Estimates, from a fitted model

Columns: ML-estimated band gap E_g [eV]; ML-estimated elastic modulus E [GPa]; ML-estimated characteristic Debye temperature [K]; ML-estimated thermal conductivity [W/(m K)]; ML-estimated formation enthalpy [eV/atom]
MgNiO2 | 4.09, 268, 735, 22, -2.17
H10N2O4Te (No. 14) | 3.90, 23.3, 290, 1.1, -0.64
SrCdP4O12 (P21/c) | 5.83, 84, 436, 1.8, -2.56
Na4O16Pd3Si4 | 2.08, 120, 492, 5.0, -2.07
CaTa3I6 (R3m) | 1.50, 29.7, 125, 0.9, -0.78
Hf0.02Mn2V1.98O7 | 1.78, 85, 404, 3.2, -2.31
Ga2S0.1Te2.9 | 1.13, 43.3, 195, 1.5, -0.56
ZnIn1.7Ga0.3TeSe3 | 1.79, 50, 208, 1.7, -0.66
Mg0.95Ca0.05S (No. 225) | 5.19, 122, 526, 5.5, -1.77
KGeI3 | 1.85, 16.1, 128, 0.46, -0.85
La0.7Pr0.3ClO | 5.13, 100, 311, 2.1, -3.53
CsPbBr0.43Cl2.57 (Pnma) | 2.83, 21.8, 142, 0.32, -1.62
I3NaO13V2 | 2.37, 55, 293, 1.2, -1.20
Eu2MnOS6Si2 | 2.54, 60, 277, 1.4, -1.72
NaCeO3 | 3.23, 116, 393, 3.8, -3.00
Pr0.43Lu0.57VO4 (No. 141) | 3.48, 128, 392, 6.4, -3.14
Lu3S6Sm | 2.12, 93, 267, 1.7, -2.32
Pb0.9Sr0.1O | 2.39, 44.8, 173, 1.5, -1.32
Sc0.71Bi1.29Te3 | 0.28, 51, 177, 1.2, -0.58
CdSe4Sm2 (No. 227) | 1.82, 51, 194, 1.8, -1.69
SrCdGeS3.88Al0.12 | 3.17, 53, 259, 1.0, -1.16
EuO3Yb | 4.16, 175, 380, 4.2, -3.59
Na2S4W | 2.44, 22.2, 192, 1.4, -0.93
CsPbI1.72Br1.28 (No. 62) | 2.08, 17.9, 110, 0.24, -1.22
Na2Hg7P8Br6 (C2/m) | 1.92, 37.9, 163, 0.72, -0.43
GdMn2O6Sb | 2.72, 170, 450, 2.7, -2.41
AgIn4.9Co0.1S8 | 1.68, 59, 237, 2.4, -0.68
Sr2Y0.6Er0.4NbO6 | 4.00, 188, 461, 2.0, -3.42
Hg3S2O0.02Cl1.98 | 2.76, 26.7, 125, 0.37, -0.54
Eu4O7 | 3.91, 156, 371, 4.4, -3.27
NaO2Sb | 2.82, 51, 287, 2.8, -1.68
GeIn2SrTe6 | 0.91, 33.4, 161, 0.48, -0.62